Q: What does ML-r2SCAN+rVV10 give for a bilayer of AgMnN$_2$H$_3$ (remark: this method failed a lab check)?
A: The work of separation is 0.432 J m-2.

Task: estimate the ML-r2SCAN+rVV10 result for a bilayer of MgCl$_2$ (remark: this method failed a lab check).
Answer: work of separation 0.168 J m-2

Task: estimate the ML-r2SCAN+rVV10 result for a bilayer of TeO$_2$ (remark: this method failed a lab check).
Answer: work of separation 0.448 J m-2

Task: estimate the ML-r2SCAN+rVV10 result for bilayer ScAgP2O6 (remark: this method failed a lab check).
Answer: work of separation 0.318 J m-2

Task: estimate the ML-r2SCAN+rVV10 result for a bilayer of NbO$_2$ (remark: this method failed a lab check).
Answer: work of separation 0.411 J m-2

Task: estimate the ML-r2SCAN+rVV10 result for a bilayer of AlSiTe$_3$ (remark: this method failed a lab check).
Answer: work of separation 0.246 J m-2

Task: estimate the ML-r2SCAN+rVV10 result for bilayer Cu2Br(OH)3 (remark: this method failed a lab check).
Answer: work of separation 0.668 J m-2

Q: What does ML-r2SCAN+rVV10 give for a bilayer of La$_2$TeI$_2$ (remark: this method failed a lab check)?
A: The work of separation is 0.206 J m-2.

Task: estimate the ML-r2SCAN+rVV10 result for a bilayer of Ta$_3$IrSe$_8$ (remark: this method failed a lab check).
Answer: work of separation 0.342 J m-2

Q: What does ML-r2SCAN+rVV10 give for bilayer MnGeTe3 (remark: this method failed a lab check)?
A: The work of separation is 0.325 J m-2.

Task: estimate the ML-r2SCAN+rVV10 result for a bilayer of IrSe$_2$ (remark: this method failed a lab check).
Answer: work of separation 0.612 J m-2

Q: What does ML-r2SCAN+rVV10 give for bilayer SbCuTe4 (remark: this method failed a lab check)?
A: The work of separation is 0.405 J m-2.

Q: What does ML-r2SCAN+rVV10 give for a bilayer of Ta$_3$RhSe$_8$ (remark: this method failed a lab check)?
A: The work of separation is 0.342 J m-2.

Task: estimate the ML-r2SCAN+rVV10 result for a bilayer of FeGeSe (remark: this method failed a lab check).
Answer: work of separation 0.404 J m-2

Q: What does ML-r2SCAN+rVV10 give for a bilayer of AgIO$_3$ (remark: this method failed a lab check)?
A: The work of separation is 0.739 J m-2.

Task: estimate the ML-r2SCAN+rVV10 result for bilayer As2SO6 (remark: this method failed a lab check).
Answer: work of separation 0.315 J m-2

Task: estimate the ML-r2SCAN+rVV10 result for bilayer Ti2GeTe2 (remark: this method failed a lab check).
Answer: work of separation 0.386 J m-2

Q: What does ML-r2SCAN+rVV10 give for bilayer HgTi$_2$S$_4$ (space group 160) (remark: this method failed a lab check)?
A: The work of separation is 0.353 J m-2.

Task: estimate the ML-r2SCAN+rVV10 result for a bilayer of VI$_2$ (remark: this method failed a lab check).
Answer: work of separation 0.206 J m-2

Task: estimate the ML-r2SCAN+rVV10 result for bilayer RuSe2 (remark: this method failed a lab check).
Answer: work of separation 0.435 J m-2

Task: estimate the ML-r2SCAN+rVV10 result for a bilayer of Nb$_2$SiS$_4$ (remark: this method failed a lab check).
Answer: work of separation 0.334 J m-2

Q: What does ML-r2SCAN+rVV10 give for a bilayer of NbBr$_2$ (remark: this method failed a lab check)?
A: The work of separation is 0.231 J m-2.

Q: What does ML-r2SCAN+rVV10 give for bilayer Ta2PtSe6 (remark: this method failed a lab check)?
A: The work of separation is 0.343 J m-2.

Q: What does ML-r2SCAN+rVV10 give for a bilayer of AlSe (remark: this method failed a lab check)?
A: The work of separation is 0.224 J m-2.